The (010) surface of Hf3V4P4 (Immm) was studied in ML-r²SCAN, where its work function equals 3.97 eV.
the Ca2 Cu1 (1 1 0) surface (Pnma) was studied in ML-r²SCAN, where its work function equals 2.78 eV.
Within ML-GGA-PBEsol, the Cu2 Si2 Ti1 (1 1 4) surface (I4/mmm) is found to have a work function of 4.59 eV.
Within ML-r²SCAN, the B1 C1 Ni1 Y1 (1 0 1) surface (P4/nmm) is found to have a work function of 2.75 eV.
Within ML-r²SCAN, the (001) surface of Ti2Ag2Mg (I4/mmm) is found to have a work function of 3.50 eV.
Within ML-r2SCAN+rVV10, the Ag2 Bi4 La1 Y1 (1 0 4) surface (P4mm) is found to have a work function of 4.10 eV.
the Ga1 Nb1 Si1 (1 1 0) surface (Cmcm) was studied in ML-r²SCAN, where its work function equals 4.22 eV.
the Ge7 K1 La14 Na1 Te8 (0001) surface (R3m) was studied in ML-r²SCAN, where its work function equals 1.61 eV.
Within ML-GGA-PBEsol, the Ga1 Hf1 Mg1 (1 1 0) surface (Imma) is found to have a work function of 3.84 eV.
the Bi2 Cu2 Zr1 (0 1 3) surface (P21/m) was studied in ML-r2SCAN+rVV10, where its work function equals 4.25 eV.
Within ML-r²SCAN, the Ga3 Mg3 Pd2 (0 1 0) surface (Cmcm) is found to have a work function of 3.79 eV.
Within ML-r²SCAN, the Pt1 W1 (2 1 1) surface (P4/mmm) is found to have a work function of 4.77 eV.
the As1 Ce2 O2 (10-11) surface (P-3m1) was studied in ML-r²SCAN, where its work function equals 3.42 eV.
the Bi3 Hf5 Li1 (10-10) surface (P63/mcm) was studied in ML-r²SCAN, where its work function equals 3.95 eV.
the C1 Hg1 Sc1 W1 (0001) surface (P-3m1) was studied in ML-r²SCAN, where its work function equals 4.43 eV.
the Cu6 In1 Mg2 (0 0 1) surface (P4/mmm) was studied in ML-r²SCAN, where its work function equals 4.09 eV.